Compound; Space group; System; Theory; Remark; Result
hexagonal YHf₂Zn₆Re₆Sn₂; P6₃/mmc; -; ML-r²SCAN; -; predicted energy gap 0.0 eV
cubic Sc₇WN₈; Fm3̄m; -; ML-r²SCAN; without LO-TO splitting; highest Γ-point phonon frequency 653 1/cm
ZnSnAsP; I212121; In on Zn's site; ML-HSE; further charges may be stable; (0/+) defect level above the top of the valence band 1.1 eV
monoclinic KTlGa₂S₄; C2/c; -; ML-r2SCAN+rVV10; without LO-TO splitting; highest Γ-point phonon frequency 396 1/cm
monoclinic Bi₂AsS₂; C2/m; phosphorus substitutional on sulfur, in the growth limit that most favours this defect; ML-r2SCAN+rVV10 with HSE06 band edges; further charges may be stable; defect formation energy at mid-gap 0.5 eV
tetragonal Sc₂Pt₂Sb; P4/mbm; -; ML-r2SCAN, from the Fermi surface; -; average unscreened plasma frequency 4.7 eV
CaTiO3; R-3c; (0001) surface, from the bulk band edges; ML-HSE; -; ionization potential 6.4 eV
SrMgAl4; P6/mmm; -; ML-r²SCAN; -; plasma energy ħω_p 5.9 eV
hexagonal Ga₄Co₃Ru₉Pt₃₉; P6₂22; -; ML-HSE; -; predicted energy gap 0.0 eV
HfMo2 on AlN(0001); -; -; ML-r²SCAN; -; energy per unit interface area 1.8 J/m^2
tetragonal Ra₂SnO₄; I4/mmm; V_Ra migration, ion charge: 2, path: the easiest; ML-r2SCAN on a learned potential's paths; -; migration energy ΔE_m 1.8 eV
trigonal NaSc(CrO₄)₂·H₂O; P3₂21; -; ML-HSE; -; ε_inf 3.2
melt-quenched amorphous S₀.₄₁Ge₀.₃₄Sb₀.₂₅; -; -; ML-r2SCAN+rVV10; a learned potential made the glass; elastic modulus (E) 32 GPa
triclinic Ni₃Ge₂Bi₃RuO₁₈; P1̄; -; ML-r2SCAN and HSE06; -; ε_inf 6.7
Pb7H5Cl2O2Re; P21/m; -; ML-r2SCAN+rVV10; -; effective mass of electrons 0.5 mₑ
Si₀.₆Lu₀.₄O₁.₈ on GaN; -; -; ML-r2SCAN with hybrid band edges; "a learned potential made the glass; this method failed a lab check"; ΔE_c (Si₀.₆Lu₀.₄O₁.₈ minus GaN) 3.0 eV